Crystal & Space group & Functional & Electron effective mass [mₑ] \\
\hline
monoclinic KHTiO$_2$ & P2/m, monoclinic & ML-DFT-r2SCAN & 2.37 \\